Estimates, from a fitted model

# ML-estimated band gap [eV]
Ga₈C₃N₄: 1.7
BaLi₂SnO₄: 4.3
MgSe₄Sb₂: 1.0
Zn₀.₈₅Hg₀.₁₅AgPS₄: 2.6
orthorhombic Rb₄SnTe₄ [P2₁2₁2₁]: 1.7
LiAg3GeSe4: 1.5
LiYH₃I₃O₁₀: 4.2
Yb₀.₉₅Eu₀.₀₅Mg₂Sb₂: 0.75
BeSi0.75Ag2Ge0.25S4: 3.2
Zn₀.₉₉Ga₀.₀₁Sb₀.₀₁Se₀.₉₉: 2.6
SnIn₃SbTe₇: 0.70
Rb₀.₉Na₀.₁AsSe₂: 1.8
FeTi₂O₂(VO₄)₂: 1.8
CuW0.7Mo0.3O4: 2.2
MgSb: 0.73
Tl₂Mn₂Se₇: 1.1